The ML-estimated formation enthalpy per atom of AsHgLaNd2O8 is usually quoted as -2.8 eV/atom.
The ML-estimated band gap of AsPPt0.96Pd0.04 is usually quoted as 0.34 eV.
The ML-estimated band gap of Cs4Al4Si19 is usually quoted as 2.0 eV.
The ML-estimated thermal conductivity κ of HLaO2 is usually quoted as 1.43 W/(m K).
The ML-estimated characteristic Debye temperature of YFe5In6 is usually quoted as 251 kelvin.
The ML-estimated band gap of AgBaBiSe3 is usually quoted as 0.74 eV.
The ML-estimated Young's modulus of FePd3O4 is usually quoted as 162 GPa.
The ML-estimated band gap of Cd0.4Fe0.6Se2 is usually quoted as 0.8 eV.